Rough figures, taken from calculations and perturbed at random

compound & space group & case & method & remark & result \\
\hline
Ga2O3 & - & F_int in the +1 charge state, β-phase & approximate r2SCAN & The lowest form's or the saddle's largest moves, in the smaller cell and then in HSE06, add up to over 0.8 Å, so HSE06's value is less sure; At the highest saddle the closed shell isn't the lowest electronic state & migration barrier (along [0 1 0]) 1.19 eV \\
ZnTe & F-43m & migration of interstitial chlorine, zinc-blende, charge -1 & approximate r2SCAN & - & migration barrier (in all three dimensions) 0.74 eV \\
TiO2 & - & interstitially diffusing Ta, q = +5, anatase & approximate r2SCAN & In r2SCAN a form with the displaced host atom further from the guest, or the host further rearranged, lies up to 0.3 eV below the lowest compact form & migration energy (in all three dimensions) 2 eV \\
La2O3 & P-3m1 & +2 state of Zr on interstitial sites, hexagonal, unpaired electrons: 2 & approximate r2SCAN & - & migration enthalpy (within the (0 0 1) plane) 2.08 eV \\
monoclinic HfO2 & - & Be interstitial in charge state +2 & approximate r2SCAN & - & hopping barrier for long-range diffusion (along [0 0 1]) 0.11 eV \\
WS2 & P63/mmc & -1 state of N_S bound to a nearest-neighbour S vacancy, bulk 2H & approximate HSE06 & - & migration barrier (within the (0 0 1) plane) 3.54 eV \\
3C-SiC & - & Mn(i) with charge +2, unpaired electrons: 5 & approximate r2SCAN & - & migration enthalpy (in all three dimensions) 2.61 eV \\
HfZrO4 & Pc & Ge migration by the interstitial mechanism, ordered ferroelectric, charge 0 & approximate HSE06 & - & migration energy (along [0 0 1]) 1.38 eV \\
SrTiO3 & - & interstitial Ru in the +4 charge state, tetragonal, unpaired electrons: 2 & approximate r2SCAN & The search reached its limit of time before it had tried every likely hop, so a lower path is likelier than usual; The test that the top is a first-order saddle didn't settle & kinetic barrier to long-range diffusion (in all three dimensions) 0.28 eV \\
bulk hexagonal BN & - & mobile interstitial Ag in charge state 0, unpaired electrons: 1 & approximate r2SCAN & - & activation energy for migration (within the (0 0 1) plane) 0.19 eV \\
TiN & - & Zn on the Ti site paired with a Ti vacancy, rock-salt & approximate r2SCAN & - & diffusion barrier (in all three dimensions) 3.5 eV \\
quartz-type GeO2 & - & diffusing Ru interstitials in charge state +2, unpaired electrons: 2 & approximate r2SCAN & If the spin changes on the way, to 4 unpaired electrons, the barrier in r2SCAN could be as low as 0.44 eV; If the spin changes on the way, to 4 unpaired electrons, the barrier in HSE06 could be as low as 0.42 eV & migration energy (along [0 0 1]) 0.64 eV \\